La<sub>0.5</sub>Y<sub>0.5</sub>Al<sub>0.25</sub>Sc<sub>0.75</sub>O<sub>3</sub>/Ba<sub>0.5</sub>Sr<sub>0.5</sub>Zr<sub>0.75</sub>Sn<sub>0.25</sub>O<sub>3</sub> on SrHfO<sub>3</sub>(001); an ML model of a dielectric-dependent hybrid with spin–orbit coupling (remark: this method failed a lab check); valence band discontinuity ΔE<sub>v</sub> (positive if higher in La<sub>0.5</sub>Y<sub>0.5</sub>Al<sub>0.25</sub>Sc<sub>0.75</sub>O<sub>3</sub>) 0.60 eV
Ag<sub>0.5</sub>K<sub>0.5</sub>NbO<sub>3</sub>/LaScO<sub>3</sub> on PbHf<sub>0.25</sub>Ti<sub>0.75</sub>O<sub>3</sub>(001); an ML model of a dielectric-dependent hybrid with spin–orbit coupling (remark: this method failed a lab check); valence band discontinuity ΔE<sub>v</sub> (positive if higher in K<sub>0.5</sub>Ag<sub>0.5</sub>NbO<sub>3</sub>) 0.36 eV
KTaO<sub>3</sub>/Ba<sub>0.5</sub>Pb<sub>0.5</sub>Sn<sub>0.25</sub>Ti<sub>0.75</sub>O<sub>3</sub> on Ba<sub>0.5</sub>Sr<sub>0.5</sub>Sn<sub>0.25</sub>Ge<sub>0.75</sub>O<sub>3</sub>(001); an ML model of a dielectric-dependent hybrid with spin–orbit coupling (remark: this method failed a lab check); valence band discontinuity ΔE<sub>v</sub> (positive if higher in KTaO<sub>3</sub>) -0.82 eV
β-In<sub>0.25</sub>Al<sub>0.75</sub>GaO<sub>3</sub>/β-Al<sub>0.5</sub>In<sub>0.25</sub>Ga<sub>1.25</sub>O<sub>3</sub> on β-Al<sub>0.75</sub>In<sub>0.5</sub>Ga<sub>0.75</sub>O<sub>3</sub>(−201); an ML model of a dielectric-dependent hybrid with spin–orbit coupling (remark: this method failed a lab check); valence band discontinuity ΔE<sub>v</sub> (positive if higher in β-Al<sub>0.75</sub>In<sub>0.25</sub>GaO<sub>3</sub>) -0.09 eV
Pb<sub>0.5</sub>Ca<sub>0.5</sub>HfO<sub>3</sub>/SrHf<sub>0.25</sub>Sn<sub>0.75</sub>O<sub>3</sub> on Ca<sub>0.5</sub>Pb<sub>0.5</sub>HfO<sub>3</sub>(001); an ML model of a dielectric-dependent hybrid with spin–orbit coupling (remark: this method failed a lab check); valence band discontinuity ΔE<sub>v</sub> (positive if higher in Ca<sub>0.5</sub>Pb<sub>0.5</sub>HfO<sub>3</sub>) 1.65 eV
PbZrO<sub>3</sub>/PbHfO<sub>3</sub> on KNb<sub>0.5</sub>Sb<sub>0.5</sub>O<sub>3</sub>(001); an ML model of a dielectric-dependent hybrid with spin–orbit coupling (remark: this method failed a lab check); valence band discontinuity ΔE<sub>v</sub> (positive if higher in PbZrO<sub>3</sub>) 0.12 eV
PbTi<sub>0.5</sub>Sn<sub>0.5</sub>O<sub>3</sub>/K<sub>0.5</sub>Na<sub>0.5</sub>Ta<sub>0.25</sub>Nb<sub>0.75</sub>O<sub>3</sub> on BaHf<sub>0.75</sub>Ti<sub>0.25</sub>O<sub>3</sub>(001); an ML model of a dielectric-dependent hybrid with spin–orbit coupling (remark: this method failed a lab check); valence band discontinuity ΔE<sub>v</sub> (positive if higher in PbSn<sub>0.5</sub>Ti<sub>0.5</sub>O<sub>3</sub>) 0.44 eV
LaScO<sub>3</sub>/LaScO<sub>3</sub> on K<sub>0.5</sub>Na<sub>0.5</sub>Ta<sub>0.75</sub>Nb<sub>0.25</sub>O<sub>3</sub>(001); an ML model of a dielectric-dependent hybrid with spin–orbit coupling (remark: this method failed a lab check); valence band discontinuity ΔE<sub>v</sub> (positive if higher in the first layer) -0.02 eV
BiGaO<sub>3</sub>/BaTi<sub>0.5</sub>Hf<sub>0.5</sub>O<sub>3</sub> on SrTiO<sub>3</sub>(001); an ML model of a dielectric-dependent hybrid with spin–orbit coupling (remark: this method failed a lab check); valence band discontinuity ΔE<sub>v</sub> (positive if higher in BiGaO<sub>3</sub>) 1.02 eV
β-Al<sub>1.25</sub>In<sub>0.25</sub>Ga<sub>0.5</sub>O<sub>3</sub>/β-Al<sub>0.5</sub>In<sub>0.25</sub>Ga<sub>1.25</sub>O<sub>3</sub> on β-Al<sub>0.5</sub>Ga<sub>1.5</sub>O<sub>3</sub>(010); an ML model of a dielectric-dependent hybrid with spin–orbit coupling (remark: this method failed a lab check); valence band discontinuity ΔE<sub>v</sub> (positive if higher in β-Al<sub>1.25</sub>In<sub>0.25</sub>Ga<sub>0.5</sub>O<sub>3</sub>) -0.25 eV
NaTaO<sub>3</sub>/KTaO<sub>3</sub> on KTa<sub>0.5</sub>Nb<sub>0.5</sub>O<sub>3</sub>(001); an ML model of a dielectric-dependent hybrid with spin–orbit coupling (remark: this method failed a lab check); valence band discontinuity ΔE<sub>v</sub> (positive if higher in NaTaO<sub>3</sub>) 0.02 eV
SrSnO<sub>3</sub>/AgTaO<sub>3</sub> on PbHfO<sub>3</sub>(001); an ML model of a dielectric-dependent hybrid with spin–orbit coupling (remark: this method failed a lab check); valence band discontinuity ΔE<sub>v</sub> (positive if higher in SrSnO<sub>3</sub>) -1.06 eV